Predictions of a model fitted to DFT for real and hypothetical materials (not simulated directly)

According to ML-HSE06 on a learned potential's paths, S hopping between interstitial positions in GdS3Sb (P2/m) (path: the easiest) has a migration barrier of 0.59 eV.
At the ML-r2SCAN on a learned potential's paths level, Be vacancy hopping in BeS (F-43m) (ion charge: 2, path: the easiest) shows a migration barrier of 1.70 eV.
At the ML-HSE06 on a learned potential's paths level, O vacancy hopping in O8Sr6Ti (Fm-3m) (ion charge: -2, path: the easiest) shows a migration barrier of 1.58 eV.
At the ML-r2SCAN on a learned potential's paths level, La vacancy hopping in LaO4V (Cmcm) (ion charge: 3, path: the easiest) shows a migration barrier of 1.86 eV.
According to ML-HSE06 on a learned potential's paths, Al vacancy hopping in ordered In0.5Al0.5Sb (P-4m2) (ion charge: 3, path: the easiest) has a migration barrier of 1.83 eV.
At the ML-r2SCAN on a learned potential's paths level, Pt hopping between interstitial positions in Pt8Sb (I4/mmm) (path: the easiest) shows a migration barrier of 0.73 eV.
According to ML-r2SCAN+rVV10 on a learned potential's paths, Ga vacancy hopping in ordered GaSb0.75P0.25 (P-43m) (ion charge: 3, path: the easiest) has a migration barrier of 1.52 eV.
At the ML-r2SCAN on a learned potential's paths level, O vacancy hopping in NbO4Sc (C2/m) (ion charge: -2, path: the easiest) shows a migration barrier of 0.71 eV.
According to ML-r2SCAN on a learned potential's paths, Ag migration by the vacancy mechanism in Ag3Ni (Pm-3n) (path: the easiest) has a migration barrier of 0.38 eV.
According to ML-r2SCAN on a learned potential's paths, Li vacancy hopping in AsLiTe2 (R-3) (ion charge: 2, path: the easiest) has a migration barrier of 0.49 eV.
At the ML-HSE06 on a learned potential's paths level, Te hopping between interstitial positions in Sb2SrTe4 (Pnma) (path: the easiest) shows a migration barrier of 0.25 eV.
According to ML-r2SCAN+rVV10 on a learned potential's paths, La migration by the vacancy mechanism in La2C (R-3m) (path: the easiest) has a migration barrier of 0.73 eV.
At the ML-r2SCAN+rVV10 on a learned potential's paths level, Fe migration by the vacancy mechanism in FeGa2S4 (P-3m1) (charge: 2, path: the easiest) shows a migration barrier of 0.98 eV.
At the ML-r2SCAN on a learned potential's paths level, O vacancy hopping in O4Ti3 (I4/mmm) (path: the easiest) shows a migration barrier of 1.57 eV.
According to ML-HSE06 on a learned potential's paths, Mg migration by the vacancy mechanism in MgCa2TeO6 (C2/c) (charge: 2, path: the easiest) has a migration barrier of 2.27 eV.
According to ML-HSE06 on a learned potential's paths, O vacancy hopping in Mg6O8Zr (Fm-3m) (ion charge: -2, path: the easiest) has a migration barrier of 1.63 eV.